# Predictions of a model fitted to DFT for real and hypothetical materials

NbNi3Al9 in R32 by ML-DFT (r2SCAN) => bulk modulus 135 GPa
DyOsB2 in Pnma by ML-DFT (r2SCAN) => bulk modulus 218 GPa
hexagonal BaAlSn in P63/mmc, hexagonal by ML-DFT (r2SCAN) => bulk modulus 39.9 GPa
trigonal KSiO(OH)3 in P3m1, trigonal by ML-r2SCAN+rVV10 => bulk modulus 42.1 GPa
orthorhombic MgAl2As2O in Imm2, orthorhombic by ML-r2SCAN+rVV10 => bulk modulus 81 GPa
orthorhombic BaNiSe2 in Cmcm, orthorhombic by ML-DFT (r2SCAN) => bulk modulus 43.5 GPa
Ti2WSn in P42/n by ML-DFT-PBEsol => bulk modulus 154 GPa
cubic IrNb in Pm-3m, cubic by ML-DFT (r2SCAN) => bulk modulus 281 GPa
TiCuAs in Pnma by ML-DFT (r2SCAN) => bulk modulus 144 GPa
cubic CaAg3Pd4O12 in Im-3, cubic by ML-DFT (r2SCAN) => bulk modulus 191 GPa
monoclinic Sr2TlGe in P21/m, monoclinic by ML-DFT (r2SCAN) => bulk modulus 33.6 GPa
LaGaO in Cmcm by ML-DFT (r2SCAN) => bulk modulus 76 GPa